formula & symmetry & case & method & remark & charge-state transition level (0/+1) referenced to the VBM [eV] \\
\hline
triclinic C₁₄H₁₄N₂S₃ & #2 & N vacancy (V_{N}) & ML-DD-RSH-CAM & further charges may be stable & 0.84 \\